# Surrogate-model predictions for real and hypothetical materials (not simulated directly)

CdPAs (I2$_1$2$_1$2$_1$, no. 24)
functional: ML-HSE06+D3
predicted bandgap energy: 1.18 eV

(110) Ga$_4$Al$_9$La surface (I4/mcm, no. 140)
functional: ML-r²SCAN
workfunction: 3.96 eV

GaBSeO6 (P-1)
functional: ML-r²SCAN
high-frequency dielectric constant ε$_∞$: 3.27

AgNiLa (P$\bar{6}$2m, no. 189)
functional: ML-r²SCAN
bulk resistivity at room temperature: 51 μΩ·cm

CsNpWO6 (Imma), (100) surface
functional: ML-r²SCAN
surface energy per unit area: 0.72 J m⁻²

LaRh8As5 (Pmmn)
functional: ML-r²SCAN
Drude plasma frequency: 2.21 eV

Bi$_2$ErSClO$_3$ (Pmmm, no. 47)
functional: ML-r²SCAN
modulus of rigidity (G): 38.7 GPa

Sr (111)/LaOCl (001) interface
functional: ML-r2SCAN+rVV10
remark: this method failed a lab check
interface separation energy: 0.38 J m⁻²